Neural-network predictions for materials that may not exist

At the ML-r2SCAN with HSE06 band edges level, As on the Sc site in Ba$_2$ScAsO$_6$ (space group #225) (defect formation energy minimized over growth conditions) (remark: further charges may be stable) shows a formation energy with Fermi level in mid gap of 1.30 eV.
According to ML-DFT-r2SCAN, Sr$_2$Ti$_{21}$Zn$_3$Ir (space group #164) has a resistivity at 300 K of 168 μΩ cm.
According to ML-r2SCAN+U, Mn$_2$Pb$_3$Nb(PH$_4$)$_6$ (space group #146) has a hole mass of 3.7 m_e.
According to ML-DFT-HSE06, ZnBe$_{15}$O$_{16}$ (space group #156) has a predicted band gap of 7.58 eV.